Task: estimate the ML-DFT-r2SCAN result for the (100) MoTiN2 surface (I-4m2).
Answer: workfunction 3.30 eV

Task: estimate the ML-DFT-r2SCAN result for the (111) surface of Pt5TlP (P4/mmm).
Answer: workfunction 4.97 eV